Machine-learning estimates, not calculations

We ran surrogate r2SCAN+rVV10 on a fluorite-type DyH2(111)/hexagonal GaN(10-10) junction (remark: this method failed a lab check: work of separation) and found that its work of separation W_sep is 2 J/m^2.

We ran surrogate r2SCAN+rVV10 on a β-Co(100)/orthorhombic Ba2ZnAs2(110) junction (remark: this method failed a lab check: work of separation) and found that its work of separation W_sep is 1.2 J/m^2.